ML-r2SCAN+U gives CsVCo2F9 (P-1) a hole mass (along c) of 17.4 m_e.
ML-r2SCAN+rVV10 predicts that K4Ca3PdBr10Cl4 (P-1) has a hole mass (along c) of 2.94 m_e.
ML-DFT (r2SCAN) predicts that Sr3Ca3Mn2CdTe9 (C2/c) has a hole mass (along c) of 1.02 m_e.
ML-r2SCAN+rVV10 predicts that V2WSe4S2 (P3m1) has a hole mass (along c) of 4.4 m_e.
ML-DFT (r2SCAN) predicts that La(CN2)Br (P21/m) has a hole mass (along c) of 1.13 m_e.
ML-DFT (r2SCAN) predicts that BiMgVO5 (C2/c) has a hole mass (along c) of 0.95 m_e.
ML-r2SCAN+rVV10 gives ordered Cs0.375Rb0.125K0.5Br (R-3m) a hole mass (along c) of 3.8 m_e.
ML-r2SCAN+U predicts that In6Ga3FeMo2O15 (Amm2) has a hole mass (along c) of 7.6 m_e.
ML-r2SCAN+rVV10 gives CsMgSb (P4/nmm) a hole mass (along c) of 7.9 m_e.
ML-r2SCAN+U gives Ti2VW2O11 (P21/c) a hole mass (along c) of 8.2 m_e.
ML-DFT (r2SCAN) gives SrTePuO6 (P-31c) a hole mass (along c) of 20.8 m_e.
ML-DFT (r2SCAN) predicts that DyAgS2 (I41md) has a hole mass (along c) of 2.19 m_e.
ML-r2SCAN+rVV10 predicts that Rb2NbI2Br4 (I4/mmm) has a hole mass (along c) of 2.70 m_e.
ML-r2SCAN+U gives LaAgZnF6 (P-1) a hole mass (along c) of 9.5 m_e.
ML-DFT (r2SCAN) predicts that BaWO3F2 (P21/m) has a hole mass (along c) of 4.7 m_e.
ML-DFT (r2SCAN) gives Ce4NpS10 (I4/m) a hole mass (along c) of 2.82 m_e.
ML-r2SCAN+rVV10 predicts that SnTeS3 (Pna21) has a hole mass (along c) of 0.68 m_e.
ML-DFT (r2SCAN) gives Tl7H8AuO16 (Pnma) a hole mass (along c) of 5.4 m_e.
ML-DFT (r2SCAN) predicts that Ga4Cu3Sb4O19 (P63) has a hole mass (along c) of 9.3 m_e.
ML-DFT (r2SCAN) predicts that Ti8MnSb7C7O39 (Cmm2) has a hole mass (along c) of 8.1 m_e.
ML-r2SCAN+U predicts that LaTi2NiO6 (P-1) has a hole mass (along c) of 6.9 m_e.
ML-DFT (r2SCAN) predicts that Ba3P3O10Cl (I4/m) has a hole mass (along c) of 5.3 m_e.
ML-r2SCAN+U predicts that Pb3Cu8ZnO8 (P1) has a hole mass (along c) of 2.94 m_e.
ML-DFT (r2SCAN) gives KLiZnP2O7 (Pmc21) a hole mass (along c) of 8.2 m_e.
ML-r2SCAN+U+rVV10 gives KMgMnCl6 (C2/c) a hole mass (along c) of 8.5 m_e.
ML-r2SCAN+rVV10 gives KP (P212121) a hole mass (along c) of 3.2 m_e.
ML-r2SCAN+rVV10 gives CrZrV2O10 (P-4m2) a hole mass (along c) of 6.7 m_e.
ML-r2SCAN+rVV10 gives K3PuU2Cu3S9 (P21) a hole mass (along c) of 6.6 m_e.
ML-r2SCAN+rVV10 gives Dy2SeBr2O (Pc) a hole mass (along c) of 1.57 m_e.
ML-r2SCAN+rVV10 predicts that Ra2ZnSb2 (Ibam) has a hole mass (along c) of 0.57 m_e.
ML-r2SCAN+rVV10 predicts that ordered BaTe0.5S2.5 (Cm) has a hole mass (along c) of 0.87 m_e.
ML-DFT (r2SCAN) gives CaBeO2 (P3121) a hole mass (along c) of 2.01 m_e.